Estimated by a model fitted to DFT

formula	theory	remark	result
Pm-3m LaPb3(110) on R-3 Mo3Te4(10-11)	surrogate r2SCAN+rVV10	-	ideal work of separation (W_sep) 1.3 J/m²
BaSnF6 (11-20)/cubic CuI (110) interface	surrogate r2SCAN+rVV10	-	ideal work of separation (W_sep) 0.19 J/m²
Pm-3m TmIn3(100) on R-3m CdCN2(01-12)	surrogate r2SCAN+rVV10	this method failed a lab check: work of separation	ideal work of separation (W_sep) 1.1 J/m²
ZrW2 (110)/IrO2 (101) interface	surrogate r2SCAN+rVV10	-	ideal work of separation (W_sep) 5.19 J/m²
Co2AlSi2 (0001)/YSe (100) interface	surrogate r2SCAN+rVV10	-	ideal work of separation (W_sep) 2.13 J/m²
TaGe2 (0001)/Cu2HgSiTe4 (001) interface	surrogate r2SCAN+rVV10	this method failed a lab check: work of separation	ideal work of separation (W_sep) 1.25 J/m²
P4/mmm MnPt(001) on P6322 Ni3N(0001)	surrogate r2SCAN+rVV10	-	ideal work of separation (W_sep) 4.31 J/m²
TiRe (110)/RbHoSe2 (10-14) interface	surrogate r2SCAN+rVV10	this method failed a lab check: work of separation	ideal work of separation (W_sep) 1.46 J/m²
CuCl (110)/CuScO2 (11-20) interface	surrogate r2SCAN+rVV10	-	ideal work of separation (W_sep) 0.94 J/m²
VTc (100)/TbHg (110) interface	surrogate r2SCAN+rVV10	-	ideal work of separation (W_sep) 3.32 J/m²
MnAl (001)/Li3NbO4 (100) interface	surrogate r2SCAN+rVV10	this method failed a lab check: work of separation	ideal work of separation (W_sep) 1.33 J/m²
cubic BN (110)/Zn2SnO4 (100) [spinel (110)] interface	surrogate r2SCAN+rVV10	-	ideal work of separation (W_sep) 1.86 J/m²
SiO2 (101) [I-42d]/SrCaSi (100) interface	surrogate r2SCAN+rVV10	-	ideal work of separation (W_sep) 2.23 J/m²
CuAl2 (101)/In (110) interface	surrogate r2SCAN+rVV10	-	ideal work of separation (W_sep) 1.45 J/m²
ZnAl2Se4 (001)/Ba2NF (10-14) interface	surrogate r2SCAN+rVV10	-	ideal work of separation (W_sep) 1.57 J/m²
CoSi (110)/BaPbO3 (100) interface	surrogate r2SCAN+rVV10	this method failed a lab check: work of separation	ideal work of separation (W_sep) 3.38 J/m²
Pm-3m HoTl(100) on P4/nmm LaCuOSe(102)	surrogate r2SCAN+rVV10	this method failed a lab check: work of separation	ideal work of separation (W_sep) 2 J/m²
CuZn(110) on WO3(010) (monoclinic tungsten trioxide structure)	surrogate r2SCAN+rVV10	this method failed a lab check: a work of adhesion's change between two substrates	separation work 0.84 J/m²
Fd-3m LiGa(110) on Pnma ThSe2(101)	surrogate r2SCAN+rVV10	this method failed a lab check: work of separation	ideal work of separation (W_sep) 0.91 J/m²
P213 PtAl(110) on P-3m1 ZrSe2(0001)	surrogate r2SCAN+rVV10	this method failed a lab check: work of separation	ideal work of separation (W_sep) 0.87 J/m²
Pt2Ge3 (201)/hexagonal CdS (11-20) interface	surrogate r2SCAN+rVV10	this method failed a lab check: work of separation	ideal work of separation (W_sep) 0.84 J/m²
Pm-3m ScPd3(100) on I4/mcm Cr5B3(001)	surrogate r2SCAN+rVV10	-	ideal work of separation (W_sep) 4.66 J/m²
TaC (100)/Cd (10-11) interface	surrogate r2SCAN+rVV10	-	ideal work of separation (W_sep) 1.2 J/m²
Pm-3n V3Ge(110) on I-42m Ag2BaGeS4(001)	surrogate r2SCAN+rVV10	this method failed a lab check: work of separation	ideal work of separation (W_sep) 2.93 J/m²